compound	symmetry	system	method	remark	result
a-Sb₇₃S₂₇	-	-	ML-r²SCAN+D3	a learned potential made the glass	form. energy -0.04 eV per atom
Cl1 Gd3 O4	Cmcm	-	ML-r2SCAN meta-GGA	-	bulk modulus K 98 GPa
AuCu/amorphous HfO₂	-	-	ML-r2SCAN meta-GGA	a learned potential made the glass	unrelaxed interfacial separation energy per unit area 0.93 J/m2
Y2TiC3	P-3m1	-	ML-r2SCAN meta-GGA	-	bulk modulus K 155 GPa
YSi (010)/TiRu (100) stack	-	-	ML-r²SCAN+rVV10	this method failed a lab check	separation work 3.42 J/m2
Ca1 Fe4 Pd1 Pt2 Ta3	Cmme	-	ML-r2SCAN meta-GGA	-	ΔH_f -0.29 eV per atom
Au1 B2 Be4 Cu9 Ge4 S20	I-4	temperature: 300	ML-r2SCAN meta-GGA	-	κ_L (avg., isotopically pure, 300 K, r2SCAN-BTE) 1.09 W/mK
β-Hf	-	isolated Bi impurity	ML-r2SCAN meta-GGA	-	solution energy relative to the elemental solute -0.33 eV
LaAl0.5Lu0.5O3/K0.5Na0.5TaO3 on KNbO3(001)	-	-	an ML model of a dielectric-dependent hybrid with spin–orbit coupling	this method failed a lab check	band offset CBM(K₀.₅Na₀.₅TaO₃) − CBM(LaAl₀.₅Lu₀.₅O₃) -2.95 eV
Mg5 Sc6 Te20 Y4 (010) surface	Fddd	from the bulk band edges	ML-HSE06 hybrid DFT	-	E_vac − E_VBM 5.48 eV
FeAl2Ge	P63/mmc	-	ML-r²SCAN, quasi-harmonic to first order	-	r2SCAN-calculated average linear thermal expansivity at T = 300 K 12.5 10⁻⁶/K
Be3 Br1 Cl2 H3	P2₁	-	ML-r²SCAN+rVV10	-	electron effective mass m* 0.77 mₑ
Na₂Te (111)/Ni₃C (01-12) stack	-	-	ML-r²SCAN+rVV10	this method failed a lab check	separation work 1.42 J/m2
Al (111)/BiNbO₄ (100) contact, fit 2	-	-	ML-r²SCAN+rVV10 with HSE06 band edges	this method failed a lab check	electron barrier height 0.87 eV
Sr₃SiO₅ (110)/Nb₂O₅ (100)	-	-	ML-r²SCAN+rVV10 with HSE06 band edges	-	band offset VBM(Sr₃SiO₅) − VBM(Nb₂O₅) 1.46 eV
KBaTaSe4	Pnma	neutral Se vacancy, Se-rich	ML-r2SCAN meta-GGA	-	defect formation energy 3.58 eV
Cu3 Ir1 O9 Zn5 (10-1) surface	P1	-	ML-r2SCAN meta-GGA	-	work function 4.87 eV
Ag1 La3 Pb1 S7	P6₃	-	ML-r2SCAN meta-GGA	-	ε_inf 7.63
Br6 Pb1 Rb2	P-3c1	-	ML-HSE06 hybrid DFT	-	estimated band gap 1.43 eV
Ag1 Ga1 Te4 Zn2	I-42m	neutral missing Ag atom, Ag-rich	ML-r2SCAN meta-GGA	-	defect formation energy 0.61 eV
ordered MgSe₀.₂₅Te₀.₇₅	Pmn2₁	-	ML-HSEsol	-	static dielectric constant 7.2
amorphous SiO2/HfO2 with an oxide layer of 50% Mg and 50% P	-	-	ML-r2SCAN meta-GGA	a learned potential made the glass; this method failed a lab check; the HfO2 is largely crystalline	V_t shift -0.319 V
Ag5 F12 Zn2	P-1	-	ML-HSE06 hybrid DFT	-	estimated band gap 1.62 eV
NaSe	P-6m2	(0001) surface	ML-r2SCAN meta-GGA	-	CO adsorption energy using the regularized-restored SCAN (r²SCAN) functional -0.36 eV
ordered Mg₂.₅Zn₀.₅N₂	Pmmn	-	ML-r2SCAN meta-GGA	-	r2SCAN-calculated ε_inf 5.29
rhombohedral LaAlO₃ (10-14)/RbYS₂ (10-14) stack	-	-	ML-r²SCAN+rVV10	this method failed a lab check	separation work 0.85 J/m2
MgZnSiO4	R3	O migration by the vacancy mechanism, charge: -2, path: the easiest	ML-r²SCAN+rVV10 on a learned potential's paths	-	migration barrier 0.95 eV
Mg₀.₈₁₂₅Zn₀.₁₈₇₅S/AlP interface on a (001) Zn₀.₅Mg₀.₅S substrate	-	-	ML-HSE06 with spin–orbit coupling	this method failed a lab check	band offset VBM(Zn₀.₁₈₇₅Mg₀.₈₁₂₅S) − VBM(AlP) -1.52 eV
a-Ge₂₃Si₂₁Te₂₃Se₃₃	-	-	an ML model of a learned potential	-	density (d) 4.13 g/cm³
crystalline AuNb/amorphous HfO₂	-	-	ML-r2SCAN meta-GGA	a learned potential made the glass	unrelaxed interfacial separation energy per unit area 2.74 J/m2
Ag1 Al4 In1 Se8	F-43m	-	ML-r2SCAN meta-GGA	-	effective mass of holes 1.06 mₑ
ZnO (10-10) with a V₃Si overlayer	-	-	ML-r2SCAN meta-GGA	-	interfacial energy σ 0.60 J/m2